Formula & Symmetry & Method & Shear modulus [GPa] \\
\hline
Ba$_4$ZnGe$_3$BiAs$_3$Pd$_8$ & P$\bar{4}$m2 & ML-r2SCAN & 26.5 \\
GaNi$_5$ & Cmmm & ML-r2SCAN & 92 \\
Li$_3$AlGa$_2$S$_2$O$_4$ & P$\bar{4}$m2 & ML-r2SCAN & 43.8 \\
TmFeGe & P$\bar{6}$2m & ML-r2SCAN & 61 \\
Cu$_{14}$Te & P4/nmm & ML-r2SCAN+rVV10 & 39.1 \\
ScZrHf$_6$N$_8$ & Pmmn & ML-r2SCAN & 179 \\
La3MgCuAu2Bi2 & Cm & ML-r2SCAN & 29.9 \\
YAl$_2$ & I4$_1$/amd & ML-r2SCAN & 56 \\
LiSr$_2$B$_5$O$_{10}$ & P2$_1$/m & ML-r2SCAN & 44.1 \\
Ca$_2$NiCs$_3$Ga$_4$ & P6$_3$mc & ML-r2SCAN & 8.1 \\
Ca$_3$La$_2$(CO$_3$)$_5$F$_2$ & C2/m & ML-r2SCAN & 40.1 \\
Rb$_2$Mg$_3$Se$_4$ & Fddd & ML-r2SCAN & 11.2 \\
LiCd3MnO6 & R-3c & ML-r2SCAN & 44.8 \\
Ca$_2$Zr$_4$Zn$_{20}$Ir & P4/mmm & ML-r2SCAN & 44.3 \\
Zr$_2$Co$_8$GeBi$_3$ & P4$_2$/mnm & ML-r2SCAN & 38.3 \\
CrAsS$_4$ & C2/m & ML-r2SCAN+rVV10 & 25.6 \\
CaSn(CO$_3$)$_2$ & P2$_1$ & ML-r2SCAN+rVV10 & 22.2 \\
Pd$_6$PtIr & Fm$\bar{3}$m & ML-r2SCAN & 68 \\
Mg$_6$Sn$_2$N & Fm$\bar{3}$m & ML-r2SCAN & 30.5 \\
Ho24Al3Bi9Te3O28 & Cm & ML-r2SCAN & 40.9 \\
Sr$_3$Bi$_2$O & Cmcm & ML-r2SCAN+rVV10 & 23.0 \\
Na3ZrSiAu3 & C2/m & ML-r2SCAN & 18.8 \\
Cu11NiIn4Te16 & P-4 & ML-r2SCAN+rVV10 & 18.2 \\
La$_8$In & I4/mmm & ML-r2SCAN & 15.1 \\